# Output of a DFT surrogate for possibly hypothetical materials

crystal	symmetry	case	theory	remark	result
monoclinic Y₆Fe₂Si₃Ru₂W₂C₄	C2/m	-	ML-r2SCAN	-	bulk modulus B 136 GPa
(210) cubic MgZr₃CN₃ surface	Pm3̄m	-	ML-r2SCAN	-	work function Φ 2.86 eV
amorphous tantalum scandium silicon oxide (Ta₀.₅₈Sc₀.₃₂Si₀.₁O₂.₁₃)	-	-	ML-r2SCAN	a learned potential made the glass	static dielectric constant 16.8
amorphous Ge-Se-Te-Sn (24 at.% Se, 14 at.% Te and 9 at.% Sn, balance Ge)	-	-	ML-r2SCAN	a learned potential made the glass	static dielectric constant 29.1
hexagonal ZnTe (zinc telluride)	P6₃mc	In_Zn center, growth conditions most conducive to defect formation	ML-r²SCAN+rVV10 with HSE06 band edges	further charges may be stable	defect formation energy E^f for a mid-gap Fermi level 0.58 eV
monoclinic Se₉H₄Ag₂N₂O₃	C2/c	-	ML-r²SCAN+rVV10	-	hole mass 2.56 m_0
cubic Mn₂Ir₆As	Fm3̄m	-	ML-r2SCAN	-	G-modulus 124 GPa
monoclinic YTiN₂	P2/m	-	ML-r²SCAN+rVV10	-	G-modulus 153 GPa